# Learned estimates of DFT results for known or invented materials

formula & space group & method & vibrational contribution to the free energy at 100 K [meV per atom] \\
\hline
Mg$_3$SeO$_6$ & No. 148 & ML-r²SCAN & 78.9 \\
Na$_3$Tm$_4$NbSe$_4$S$_6$ & No. 14 & ML-r2SCAN+rVV10 & 26.6 \\
radium tin sulfide RaSn$_3$S$_6$ & No. 11 & ML-r2SCAN+rVV10 & 26.4 \\
mercury rhodium tungsten selenide HgRh$_2$W$_2$Se$_8$ & No. 2 & ML-r²SCAN & 23.3 \\
Al-Ca compound AlCa$_3$ & No. 221 & ML-r²SCAN & 20.6 \\
Rh-Ga-Ta compound Rh$_4$GaTa & No. 2 & ML-r²SCAN & 25.4 \\
ZnV$_2$O(PO$_4$)$_2$ & No. 62 & ML-r2SCAN+U & 87.3 \\
Sr2ZnAs2 & I4/mmm & ML-r²SCAN & 16.3 \\
CaSiTeO6 & P-31c & ML-r²SCAN & 83.1 \\
iron lanthanum oxide FeLa$_3$O$_6$ & No. 146 & ML-r2SCAN+U & 48.2 \\
Na6Ho2I3Br9 & P21 & ML-r2SCAN+rVV10 & 9.3 \\
Ba$_3$UZnMo$_2$O$_{10}$ & No. 119 & ML-r²SCAN & 49.0 \\